Neural-network predictions.

With ML-r²SCAN, we obtain for TlGaO₂ (space group I4/mcm) an elastic constant C13 of 44 GPa.

Calculations on La2FeSi6 (space group P-3m1) with ML-r²SCAN yield an elastic constant C13 of 51 GPa.

With ML-r²SCAN, we obtain for CaPt₂B₂ (space group Fddd) an elastic constant C13 of 134 GPa.

Calculations on Cd₂ZnS₂Se (space group P-1) with ML-r²SCAN+rVV10 and r²SCAN yield an elastic constant C13 of 42 GPa.